Ba3ScZn3In2Sn6 (I-4m2) by ML-r²SCAN → elastic stiffness constant C12 36 GPa
Cu₃Co₈Fe₄Ge (R3̄m) by ML-r²SCAN → elastic stiffness constant C12 136 GPa
HfMgSb (P4/nmm) by ML-r²SCAN → elastic stiffness constant C12 59 GPa
NbAlY₃S₇ (Pbcm) by ML-r²SCAN → elastic stiffness constant C12 46 GPa
La5Mo2Te12 (Pmn21) by ML-r2SCAN+U and HSE06 → elastic stiffness constant C12 33 GPa
Ba4Mn8Al2Zn3Pd3 (P-6m2) by ML-r²SCAN → elastic stiffness constant C12 33 GPa
Rh₂Sr₃Sb₄ (C2/m) by ML-r2SCAN+rVV10 → elastic stiffness constant C12 43 GPa
RhBiSe₃ (P2₁/m) by ML-r2SCAN+rVV10 → elastic stiffness constant C12 33 GPa
AlCuCe (Pnma) by ML-r²SCAN → elastic stiffness constant C12 33 GPa
TaGaSrO₆ (P1̄) by ML-r²SCAN → elastic stiffness constant C12 81 GPa
Y4TlPd5Au9 (I-4) by ML-r²SCAN → elastic stiffness constant C12 103 GPa
Cu₄Y₃ (I4/mmm) by ML-r²SCAN → elastic stiffness constant C12 61 GPa